Rough figures, taken from calculations and perturbed at random

crystal & space group & case & method & remark & result \\
\hline
m-ZrO$_2$ & - & Nb on the Zr site paired with Sc on the Zr site (NbZr–ScZr) & approximate HSE06 hybrid DFT & - & E(+1/0) - E$_{VBM}$ 0.32 eV \\
monoclinic HfO$_2$ & - & Mg on the Hf site paired with Y on the Hf site (MgHf–YHf) & approximate HSE06 hybrid DFT & the host may rearrange around Mg_Hf–Y_Hf(+2); the host may rearrange around Mg_Hf–Y_Hf(+1) & E(+2/+1) - E$_{VBM}$ -0.03 eV \\
wurtzite GaN & P63mc & Mg on Ga's site next to P on N's site & approximate HSE06 hybrid DFT & Mg_Ga–P_N can rearrange into a lower defect & E(0/−1) - E$_{VBM}$ 1.04 eV \\
alpha-Al$_2$O$_3$ & R$\bar{3}$c, No. 167 & Ca on the Al site paired with an Al vacancy defect (CaAl–VAl) & approximate HSE06 hybrid DFT & Ca_Al–v_Al can rearrange into a lower defect & E(−2/−3) - E$_{VBM}$ 2.61 eV \\
AlN & - & interstitial N paired with interstitial N (N$_{\mathrm{i}}$–N$_{\mathrm{i}}$) & approximate HSE06 hybrid DFT & - & E(+2/+1) - E$_{VBM}$ 2.01 eV \\